ML-DFT (r2SCAN) predicts that the (100) Ir1 Mg5 Pt5 Zn1 surface in Imm2 has a surface energy of 1.56 J/m^2.
ML-r²SCAN+rVV10 with HSE06 band edges predicts that monolayer Sb2Te3 on Ag(100) (remark: this method failed a lab check) has an n-SBH of -0.30 eV.